Neural-network predictions for possibly hypothetical materials (not simulated directly):

The (001) surface of Sc4BiSe2 in Cmcm was studied in ML-DFT (r2SCAN), where its surface energy γ equals 0.87 J m⁻².

Within ML-r²SCAN+rVV10 with HSE06 band edges, TmAu(100) [Pm-3m]/AlTaO4(010) [Pbcn] (remark: this method failed a lab check; 4f levels left out) is found to have an n-type Schottky barrier of 0.37 eV.

Within ML-r²SCAN with HSE06 band edges, a Ti-on-Sr antisite in Sr3MnTi2O9 in P-3m1 (remark: further charges may be stable) is found to have a (0/-) defect level above the top of the valence band of 3.01 eV.

The (100) surface of BeCuSb2 in P4/nmm was studied in ML-r²SCAN+rVV10, where its workfunction equals 4.67 eV.

amorphous Si0.55Li0.36Ti0.09O1.46 was studied in ML-r²SCAN with HSE06's shift (remark: a learned potential made the glass; this method failed a lab check), where its estimated Tauc gap equals 4.67 eV.

amorphous Al0.4Si0.38Y0.22O1.69 was studied in ML-DFT (r2SCAN) (remark: a learned potential made the glass), where its low-frequency dielectric constant equals 8.4.

Within ML-DFT (r2SCAN), MgCd2Te3 in Cc is found to have a shear modulus G of 13.5 GPa.

Tl(0001) on PbO(001) (litharge structure) was studied in ML-r²SCAN+rVV10 with HSE06 band edges, where its n-type Schottky barrier equals 0.63 eV.